Estimates for ideal, clean interfaces

Task: estimate the ML-predicted r2SCAN+rVV10 result for Ti2InN(0001) (P6_3/mmc) grown on Ba2ZnAs2(110) (Ibam) (remark: this method failed a lab check: work of separation).
Answer: W_sep 1.54 J m⁻²

Task: estimate the ML-predicted r2SCAN+rVV10 result for Mo(110) (Im-3m) grown on Pb(100) (Fm-3m).
Answer: W_sep 2.35 J m⁻²

Q: What does ML-predicted r2SCAN+rVV10 give for AgGaS2(101) (I-42d) grown on PdSe2(001) (Pbca)?
A: The W_sep is 0.4 J m⁻².

Task: estimate the ML-predicted r2SCAN+rVV10 result for HoAs(100) (Fm-3m) grown on RbPrSe2(10-14) (R-3m) (remark: this method failed a lab check: work of separation).
Answer: W_sep 0.71 J m⁻²

Task: estimate the ML-predicted r2SCAN+rVV10 result for Cmcm CaTi2O4(001) on R-3m RbHoS2(10-14) (remark: this method failed a lab check: work of separation).
Answer: W_sep 1.07 J m⁻²

Task: estimate the ML-predicted r2SCAN+rVV10 result for La(111) on Ga2O3(11−20) (corundum structure) (remark: this method failed a lab check: a work of adhesion's change between two substrates).
Answer: W_sep 3.21 J m⁻²

Q: What does ML-predicted r2SCAN+rVV10 give for Mg(0001) bonded to rock salt-structured TaN(001) (remark: this method has passed no lab check, and failed one on pairs that react)?
A: The W_sep is 1.39 J m⁻².

Task: estimate the ML-predicted r2SCAN+rVV10 result for Pm-3m TaIr3(110) on R-3m Ba3P2O8(0001) (remark: this method failed a lab check: work of separation).
Answer: W_sep 0.89 J m⁻²

Task: estimate the ML-predicted r2SCAN+rVV10 result for Cmcm V2B3(111) on Im-3m Mo(100).
Answer: W_sep 4.7 J m⁻²

Q: What does ML-predicted r2SCAN+rVV10 give for Fd-3m LaNi2(100) on R-3m LiPb(11-20)?
A: The W_sep is 1.61 J m⁻².

Q: What does ML-predicted r2SCAN+rVV10 give for Pm-3m MgAg(100) on P63mc CdSe(11-20) (remark: this method failed a lab check: work of separation)?
A: The W_sep is 0.97 J m⁻².

Q: What does ML-predicted r2SCAN+rVV10 give for Mo2N(101) (I4_1/amd) grown on YNiBi(110) (F-43m) (remark: this method failed a lab check: work of separation)?
A: The W_sep is 2.91 J m⁻².

Task: estimate the ML-predicted r2SCAN+rVV10 result for P4/mmm MnAl(001) on Pnma GeS(100) (remark: this method failed a lab check: work of separation).
Answer: W_sep 2 J m⁻²

Task: estimate the ML-predicted r2SCAN+rVV10 result for P63/mcm Hf5Ge3(10-10) on P4/mmm FePt(100).
Answer: W_sep 4.34 J m⁻²

Task: estimate the ML-predicted r2SCAN+rVV10 result for Rh(110) (Fm-3m) grown on LaNbO4(010) (C2/c) (remark: this method failed a lab check: work of separation).
Answer: W_sep 1.18 J m⁻²

Q: What does ML-predicted r2SCAN+rVV10 give for Sb2Te(0001) (P-3m1) grown on BaCu2O2(100) (I4_1/amd) (remark: this method failed a lab check: work of separation)?
A: The W_sep is 0.55 J m⁻².

Q: What does ML-predicted r2SCAN+rVV10 give for Fd-3m ScNi2(111) on P21/c MoO2(10-1)?
A: The W_sep is 3.35 J m⁻².

Q: What does ML-predicted r2SCAN+rVV10 give for SrGa4(112) (I4/mmm) grown on Co2FeAl(100) (Fm-3m)?
A: The W_sep is 3.41 J m⁻².

Q: What does ML-predicted r2SCAN+rVV10 give for Pmmn Ag3Sn(100) on P-3m1 AgScSe2(10-10) (remark: this method failed a lab check: work of separation)?
A: The W_sep is 0.88 J m⁻².

Q: What does ML-predicted r2SCAN+rVV10 give for RbYS2(11-20) (R-3m) grown on MgAl2Se4(0001) (R-3m)?
A: The W_sep is 0.25 J m⁻².

Q: What does ML-predicted r2SCAN+rVV10 give for BaSnO3(110) (Pm-3m) grown on Cs2SnCl6(110) (Fm-3m)?
A: The W_sep is 0.33 J m⁻².

Task: estimate the ML-predicted r2SCAN+rVV10 result for TiSi2(111) (Fddd) grown on HfIr3(100) (Pm-3m).
Answer: W_sep 5.46 J m⁻²

Q: What does ML-predicted r2SCAN+rVV10 give for La2O2S(0001) (P-3m1) grown on LaOS(110) (Cmce)?
A: The W_sep is 0.79 J m⁻².

Task: estimate the ML-predicted r2SCAN+rVV10 result for Ta2Se3(10-1) (P2_1/m) grown on PdCu3(100) (Pm-3m).
Answer: W_sep 1.36 J m⁻²

Q: What does ML-predicted r2SCAN+rVV10 give for TbN(100) (Fm-3m) grown on BaCl2(100) (Pnma)?
A: The W_sep is 0.46 J m⁻².

Q: What does ML-predicted r2SCAN+rVV10 give for AlAs(110) (F-43m) grown on AgCl(110) (Fm-3m)?
A: The W_sep is 1.3 J m⁻².

Task: estimate the ML-predicted r2SCAN+rVV10 result for Nb3S4(10-10) (P6_3/m) grown on TaTe4(100) (P4/mcc).
Answer: W_sep 1.01 J m⁻²

Task: estimate the ML-predicted r2SCAN+rVV10 result for I41/amd Sn(101) on F-43m AlP(111)A (remark: this method failed a lab check: work of separation).
Answer: W_sep 1.17 J m⁻²

Q: What does ML-predicted r2SCAN+rVV10 give for Ir(111) bonded to SnO(001) (remark: this method failed a lab check: a work of adhesion's change between two substrates)?
A: The W_sep is 1.91 J m⁻².

Task: estimate the ML-predicted r2SCAN+rVV10 result for Pm-3m TiRu(100) on P21/c Ba2TiO4(001) (remark: this method failed a lab check: work of separation).
Answer: W_sep 1.34 J m⁻²

Q: What does ML-predicted r2SCAN+rVV10 give for Cr(110) bonded to Ti-terminated Ti3SiC2(0001) (remark: this method has passed no lab check, and failed one on pairs that react)?
A: The W_sep is 4.24 J m⁻².

Task: estimate the ML-predicted r2SCAN+rVV10 result for VH2(111) (Fm-3m) grown on Cr(111) (Im-3m).
Answer: W_sep 3.24 J m⁻²